Estimates, from a fitted model

# ML-estimated band gap [eV]; ML-estimated T_m [K]; ML-estimated rigidity modulus [GPa]; ML-estimated enthalpy of formation [eV/atom]; ML-estimated Debye temperature [K]
K2Ti0.44Sn0.56I6 (Fm-3m, #225) is 1.1, 675, 5.3, -1.07, 110
Sr11Ge10O31 is 3.1, 1776, 117, -2.62, 620
Pr2SbHO6 is 4.1, 1777, 55, -2.74, 402
Rb0.4K0.6NdSe2 is 2.9, 1608, 21.9, -1.97, 217
Ag2ZnGeSe4 is 1.6, 1082, 16.9, -0.39, 197
NdYO3 is 5.4, 2451, 72, -3.84, 445
ZnW0.77Mo0.23O4 is 3.4, 1407, 48.2, -2.08, 366
KBa0.9Sr0.1PS4 is 3.9, 1179, 11.9, -1.42, 215